Estimated by a model fitted to DFT

* ferroelectric orthorhombic HfO2, Te_O-Si_Hf: ML-estimated hybrid DFT (HSE06) binding energy (positive if they attract) (Fermi level at mid-gap) 1.98 eV